Estimated by a model fitted to DFT

crystal; theory; ideal work of separation (W_sep) [J/m²]
P2₁3 FeSi(110) covered by P4₂/mnm MgH₂(110); ML-r2SCAN+rVV10; 1.28